Estimates for ideal, clean interfaces

## I4/mcm Ta2B(211) on P4/mmm MnIr(110)
ML-predicted r2SCAN+rVV10 results
work of separation per unit area: 4.8 J/m²

## MoB₂ (10-14) (R-3m)/Gd₂BiO₂ (103) (I4/mmm)
ML-predicted r2SCAN+rVV10 results
work of separation per unit area: 1.8 J/m²

## Fe (110)/ZrC (001)
ML-predicted r2SCAN+rVV10 results
remark: this method has passed no lab check, and failed one on pairs that react
interface separation energy: 3.2 J/m²

## Ti₃InN (100) (Pm-3m)/TlI (001) (Cmcm)
ML-predicted r2SCAN+rVV10 results
remark: this method failed a lab check: work of separation
work of separation per unit area: 1 J/m²

## AcH₂ (111) (Fm-3m)/V₂O₅ (001) (P2₁/m)
ML-predicted r2SCAN+rVV10 results
remark: this method failed a lab check: work of separation
work of separation per unit area: 4 J/m²

## Ir₂Si (001) (Pnma)/Mg₂Si (110) (Fm-3m)
ML-predicted r2SCAN+rVV10 results
remark: this method failed a lab check: work of separation
work of separation per unit area: 3.1 J/m²

## Cr (110) (Im-3m)/KH (110) (Fm-3m)
ML-predicted r2SCAN+rVV10 results
remark: this method failed a lab check: work of separation
work of separation per unit area: 1.2 J/m²

## Fe (100) (Im-3m)/FePt (001) (P4/mmm)
ML-predicted r2SCAN+rVV10 results
work of separation per unit area: 4.4 J/m²